{"formula": "BaYBe3AsO8(010) surface", "sg": "Cmmm, No. 65", "xc": "ML-r²SCAN", "ionization potential [eV]": 5.28}
{"formula": "MgTi4N5", "sg": "I4/m", "case": "neutral N vacancy, N-rich", "xc": "ML-r²SCAN", "formation enthalpy [eV]": 3.31}
{"formula": "intermetallic BaSrCa2Ni(001) surface", "sg": "P4/mmm, No. 123", "xc": "ML-RPBE", "RPBE adsorption energy of Cl [eV]": -2.73}
{"formula": "SrBON", "sg": "R-3c", "xc": "ML-r²SCAN+D4", "shear modulus G [GPa]": 33.9}
{"formula": "MgAuGa2", "sg": "Cmcm", "case": "(112) surface", "xc": "ML-r²SCAN", "work function φ [eV]": 4.22}
{"formula": "TaMgOx glass (Ta:Mg = 55:45)", "xc": "ML-r²SCAN with HSE06's shift", "remark": "a learned potential made the glass; this method failed a lab check", "estimated band gap energy by the Tauc method [eV]": 4.93}
{"formula": "NbIr3 on GaN(000-1)", "xc": "ML-r²SCAN with HSE06 band edges", "remark": "this method failed a lab check", "n-type Schottky barrier [eV]": 1.32}
{"formula": "interface between Cd(0001) and ZrC(001)", "xc": "ML-r²SCAN+rVV10", "remark": "this method failed a lab check", "work of interfacial separation per unit area [J/m^2]": 1.36}
{"formula": "Ge–As–Sb–Se glass (12 at.% Ge, 8 at.% As, 15 at.% Sb and 65 at.% Se)", "xc": "ML-HSE06", "remark": "a learned potential made the glass", "estimated band gap excluding tail states [eV]": 2.17}
{"formula": "aluminum gallium antimonide AlGaSb2", "sg": "R3m, No. 160", "case": "Ga_Al–Al_Ga double antisite, charge: 0", "xc": "ML-r²SCAN+rVV10", "E_f (close antisite pair) [eV]": -0.08}
{"formula": "indium iridium selenide InIrSe3", "sg": "R-3, No. 148", "xc": "ML-r²SCAN", "remark": "without LO-TO splitting", "maximum zone-center phonon frequency (no LO-TO splitting) [cm⁻¹]": 231}
{"formula": "amorphous SiO2/HfO2 with an oxide layer of 50% Gd and 50% Tc", "xc": "ML-r²SCAN", "remark": "a learned potential made the glass; this method failed a lab check; the HfO2 is largely crystalline", "Vt shift [V]": -0.319}
{"formula": "pyrite-type RuSe2(100)/tetragonal InGaAs2(100) [zincblende (110)] stack", "xc": "ML-r²SCAN+rVV10 with HSE06 band edges", "band offset VBM(RuSe2) − VBM(InGaAs2) [eV]": -0.80}
{"formula": "amorphous Ta77Ir23 oxide", "xc": "ML-r²SCAN+rVV10", "remark": "a learned potential made the glass", "volumetric mass density [g/cm^3]": 7.68}
{"formula": "Co on InGaAs2(110)", "xc": "ML-r²SCAN", "γ_int [J/m^2]": 1.76}
{"formula": "sodium thallium indium sulfide Na2TlInS4", "sg": "P2/m, No. 10", "xc": "ML-r²SCAN", "hole eff. mass [m_e]": 1.08}